Br in the Cu matrix (T = 850 K) / ML-DFT (r2SCAN) / grain boundary segregation free energy: -1.10 eV
Ti in the Pt matrix (T = 550 K) / ML-DFT (r2SCAN) / grain boundary segregation free energy: 0.01 eV
Au in Ru at 850 K / ML-DFT (r2SCAN) / grain boundary segregation free energy: -0.68 eV
Pt in the Al matrix (T = 700 K) / ML-DFT (r2SCAN) / grain boundary segregation free energy: -0.56 eV
Ta in the Au matrix (T = 600 K) / ML-DFT (r2SCAN) / grain boundary segregation free energy: -0.16 eV
Sn in Au at 400 K / ML-DFT (r2SCAN) / grain boundary segregation free energy: -0.36 eV
Ga in Ti at 600 K / ML-DFT (r2SCAN) / grain boundary segregation free energy: -0.25 eV
Rh in the Cu matrix (T = 550 K) / ML-DFT (r2SCAN) / grain boundary segregation free energy: -0.13 eV